Surrogate-model predictions

wurtzite AlN (P63mc), Mn on Al's site next to S on N's site / surrogate HSE06 hybrid DFT (remark: shallow levels aren't counted) / transition level above valence band (+1/0): 1.79 eV
monoclinic hafnium(IV) oxide, zirconium-iron pair (Zr_Hf–Fe_Hf) / ML-HSE06 hybrid DFT / binding energy (positive if they attract) (Fe_Hf(0) + Zr_Hf(0) → Fe_Hf–Zr_Hf(0)): 0.03 eV